Estimated by a model fitted to DFT

Compound & Symmetry & System & Theory & E_B (neutral) [eV] \\
\hline
HfSiO4 & I41/amd & yttrium replacing a hafnium atom beside tin at a silicon site & ML-predicted HSE06 & 0.2 \\